Machine-learning estimates, not calculations

Task: estimate the ML-HSE06 result for bismuth on the carbon site next to silicon on the carbon site in 3C-SiC.
Answer: binding energy of the pair in charge state 0 0.04 eV

Q: What does estimated HSE06 give for a nearest-neighbor pair of an yttrium atom occupying a hafnium site and substitutional oxygen on the hafnium sublattice in monoclinic HfO2?
A: The binding energy for O_Hf(-3) + Y_Hf(-1) → O_Hf–Y_Hf(-4) is 0 eV.

Q: What does estimated HSE06 give for a complex of a vacant Al site and a single Fe atom replacing Al at nearest-neighbour separation in wurtzite AlN?
A: The binding energy (Fermi level at the conduction band's bottom) is -1.28 eV.

Task: estimate the ML-estimated HSE06 result for a nearest-neighbor pair of antimony substituting for gallium and arsenic replacing a nitrogen atom in wurtzite GaN (space group P63mc).
Answer: Fermi-level-dependent binding energy at the conduction band's bottom 0.01 eV

Task: estimate the estimated HSE06 result for the C_Zr substitutional defect with the N_i defect as its nearest neighbour in monoclinic ZrO2.
Answer: binding energy (positive if they attract) (C_Zr(0) + N_i(-2) → C_Zr–N_i(-2)) 1.91 eV

Task: estimate the ML-estimated HSE06 result for an As_Zr substitution next to zirconium at a hafnium site in HfZrO4 (space group Pc) (an ordered alloy).
Answer: binding energy of the -3 complex 0.31 eV

Q: What does ML-predicted HSE06 give for the first-neighbour pair formed by a single Ti interstitial and K occupying one Ti site in anatase TiO2?
A: The pair binding energy (K_Ti(-3) + Ti_i(+3) → K_Ti–Ti_i(0)) is 1.17 eV.

Task: estimate the ML-HSE06 result for the Li_Si-Na_Si complex in β-Si3N4.
Answer: neutral binding energy 2.56 eV

Task: estimate the estimated HSE06 result for a complex of silver in place of one silicon atom and substitutional selenium on the silicon sublattice in Si-I.
Answer: binding energy associated with Ag_Si(0) + Se_Si(+2) → Ag_Si–Se_Si(+2) 1.24 eV

Q: What does estimated HSE06 give for the nearest-neighbour pair of one Si atom in place of a host Ga atom and the La_Ga substitutional defect in β-Ga2O3?
A: The defect-pair binding energy for La_Ga(0) + Si_Ga(+1) → La_Ga–Si_Ga(+1) is 0.16 eV.

Task: estimate the ML-predicted HSE06 result for the 1NN complex of a vacant Zn site with Sb substituting for Zn in zinc-blende ZnS (space group F-43m).
Answer: stabilization energy of the pair in Sb_Zn(+1) + v_Zn(-2) → Sb_Zn–v_Zn(-1) 1.05 eV

Task: estimate the ML-HSE06 result for Ag substituting for Al as a nearest neighbour of one S atom in place of a host O atom in alpha-Al2O3 (space group R-3c).
Answer: neutral-state association energy 2.71 eV